Q: What does ML-r2SCAN meta-GGA give for K₂Sr₈Te₉ in R3̄m?
A: The electronic contribution to the dielectric constant from r2SCAN is 4.9.

Q: What does ML-r2SCAN+U and HSE06 give for zircon-type YbVO₄?
A: The ε∞ is 3.9.